Estimated by a model fitted to DFT

When vacancy-assisted diffusion of substitutional C on O sites in ZrO2 [P42/nmc] (tetragonal, q=-2) is calculated with ML-r2SCAN meta-GGA, the migration barrier is 2.67 eV.